Calculated results with some random noise added

{"compound": "sinoite (Si2N2O)", "system": "F_O-V_Si complex", "method": "approximate HSE06", "remark": "the host may rearrange around F_O–v_Si(+1); v_Si can rearrange into a lower defect", "binding energy (attraction positive) for F_O(+1) + v_Si(0) → F_O–v_Si(+1) [eV]": 3.33}